Rough figures, taken from calculations and perturbed at random

Q: What does approximate r2SCAN give for the Cl_O–V_O complex carrying total charge +3 in Y3Al5O12 (Ia-3d) (garnet)?
A: The migration enthalpy (in all three dimensions) is 2.27 eV.

Task: estimate the approximate HSE06 result for a complex of magnesium substituting for aluminum and nitrogen substituting for oxygen in rhombohedral LaAlO3.
Answer: pair binding energy (Mg_Al(-1) + N_O(0) → Mg_Al–N_O(-1)) -0.23 eV

Q: What does approximate HSE06 give for Hf on interstitial sites carrying total charge +4 in hexagonal La2O3?
A: The diffusion barrier (within the (0 0 1) plane) is 1.24 eV.

Q: What does approximate HSE06 give for C at a site normally held by O immediately neighbouring substitutional Ti on the Al site in α-Al2O3 (remark: C_O–Ti_Al(-3) has rearranged away from the named sites)?
A: The binding energy (positive if they attract) (Fermi level at the conduction band's bottom) is -1.21 eV.

Task: estimate the approximate HSE06 result for a vacant Ca site next to an extra, interstitial H atom in fluorite CaF2.
Answer: fixed-charge binding energy (q = 0) 1.72 eV

Q: What does approximate HSE06 give for substitutional Zn on the Ga site and Al at a site normally held by Ga on neighbouring sites in wurtzite GaN (P63mc)?
A: The fixed-charge binding energy (q = 0) is 0.31 eV.

Task: estimate the approximate HSE06 result for S substituting O and migrating via a O vacancy in the +2 charge state in In2O3 (bixbyite).
Answer: hopping barrier for long-range diffusion (in all three dimensions) 2.04 eV

Task: estimate the approximate HSE06 result for the nearest-neighbour pair of one Li atom in an interstitial position and N substituting for O in β-Ga2O3 (C2/m).
Answer: thermodynamic charge transition level (+2/+1) from the valence band 1.01 eV

Task: estimate the approximate HSE06 result for F on O's site in wurtzite BeO (remark: some electrons of F_O(-3) may be the host's own).
Answer: charge transition level (-1/-3) below the conduction band minimum 0.43 eV

Q: What does approximate r2SCAN give for Ge_i, q = +2 in SnO (tetragonal)?
A: The migration energy (within the (0 0 1) plane) is 0.81 eV.

Task: estimate the approximate HSE06 result for Sb migration by the vacancy mechanism in Si (Fd-3m) (diamond-cubic, on Si's site, paired with a vacancy of Si, charge +1).
Answer: hopping barrier for long-range diffusion (in all three dimensions) 1.02 eV

Q: What does approximate HSE06 give for the first-neighbour pair formed by one Zr atom in place of a host Hf atom and the Ta_Hf substitutional defect in polar orthorhombic HfO2 (Pca21) (remark: some electrons of Ta_Hf(-3) may be the host's own)?
A: The binding energy of the -3 complex is 0.4 eV.

Task: estimate the approximate HSE06 result for the Ga_Sn-V_O complex in rutile SnO2 (remark: at or just beyond a band edge in HSE06).
Answer: ε(+1/0) referenced to the valence band edge 2.6 eV

Task: estimate the approximate HSE06 result for As on Si's site next to B on Si's site in α-quartz SiO2 (remark: the host may rearrange around As_Si–B_Si(-2)).
Answer: fixed-charge binding energy (q = -2) -0.76 eV

Q: What does approximate HSE06 give for O on C's site next to O on C's site in beta-SiC?
A: The binding energy with the Fermi level at the conduction band's bottom is 0.66 eV.

Q: What does approximate HSE06 give for a complex of Be at an Al site and Li replacing an Al atom in wurtzite AlN?
A: The pair binding energy (Be_Al(-1) + Li_Al(0) → Be_Al–Li_Al(-1)) is 0.64 eV.

Q: What does approximate HSE06 give for a nearest-neighbor pair of a hydrogen interstitial and chlorine at a selenium site in zinc-blende ZnSe?
A: The binding energy for all-neutral constituents is 2.32 eV.

Q: What does approximate HSE06 give for a nearest-neighbor pair of a Mo vacancy and an O atom occupying a S site in 2H-MoS2 (P63/mmc)?
A: The binding energy of the pair in charge state -2 is 0.55 eV.

Task: estimate the approximate HSE06 result for the Si_Sc-Zr_Sc pair in cubic Sc2O3 (Ia-3).
Answer: E_C − ε(0/-1) -0.02 eV

Task: estimate the approximate HSE06 result for the C_B substitutional defect directly beside substitutional C on the B site in h-BN (P63/mmc).
Answer: +2/+1 level, VBM-referenced 1.84 eV

Task: estimate the approximate HSE06 result for a P_C substitution next to a vacant carbon site in cubic diamond (C).
Answer: stabilization energy of the pair in P_C(+1) + v_C(-2) → P_C–v_C(-1) 9.98 eV

Q: What does approximate HSE06 give for a complex of Al on the Y site and substitutional Si on the Y sublattice in cubic Y2O3?
A: The transition level above valence band (+2/+1) is 0.8 eV.

Task: estimate the approximate r2SCAN result for Pd(i) [0] in Ge (Fd-3m) (diamond-cubic).
Answer: rate-limiting migration barrier (in all three dimensions) 0.03 eV

Task: estimate the approximate HSE06 result for Ga on Hf's site next to Si on Hf's site in HfZrO4 (Pc) (an ordered alloy).
Answer: transition level above valence band (0/-1) 1.15 eV

Q: What does approximate HSE06 give for the nearest-neighbour pair of the Y-on-Ti substitution and Mg substituting for Ti in anatase TiO2 (I41/amd) (remark: the host may rearrange around Mg_Ti–Y_Ti(+1); a lower state of Mg_Ti–Y_Ti(+1) may be missing; the host may rearrange around Y_Ti(+1))?
A: The binding energy (attraction positive) for Mg_Ti(0) + Y_Ti(+1) → Mg_Ti–Y_Ti(+1) is 1.28 eV.

Task: estimate the approximate HSE06 result for Ga on the Si site paired with substitutional Sn on the Ge sublattice in zinc-blende SiGe (an ordered alloy) (remark: Sn_Ge(0) can rearrange into a lower defect).
Answer: binding energy (Fermi level at the valence band's top) 0.04 eV

Q: What does approximate r2SCAN give for O_i in Rh (fcc)?
A: The activation energy for migration (in all three dimensions) is 1.47 eV.

Task: estimate the approximate r2SCAN result for the interstitial In atom in the +1 charge state in MgO (rock-salt).
Answer: hopping barrier for long-range diffusion (in all three dimensions) 1.42 eV

Q: What does approximate HSE06 give for a nearest-neighbor pair of a H atom at an interstitial site and a vacant O site in crystalline InGaZnO4, with Ga and Zn ordered in rows (remark: v_O–H_i(+3) may not be converged)?
A: The binding energy when E_F lies at the valence band's top is -0.39 eV.

Task: estimate the approximate HSE06 result for the nearest-neighbour configuration of a vacancy on the Ga sublattice and N on the P sublattice in zinc-blende GaP (remark: N_P–v_Ga can rearrange into a lower defect).
Answer: position of the -1/-2 level above the VBM 1.02 eV

Q: What does approximate HSE06 give for Sc on Ti's site next to Sc on Ti's site in tetragonal SrTiO3 (I4/mcm) (remark: sensitive to the host's soft mode; the perfect host can distort, which the reference lacks)?
A: The binding energy of the complex formed via Sc_Ti(-1) + Sc_Ti(-1) + 2 h⁺ → Sc_Ti–Sc_Ti(0) is 0.63 eV.

Q: What does approximate HSE06 give for the first-neighbour pair formed by In substituting for Zn and Ag occupying one Zn site in wurtzite ZnO?
A: The energy gain upon Ag_Zn(-1) + In_Zn(+1) → Ag_Zn–In_Zn(0) is 0.67 eV.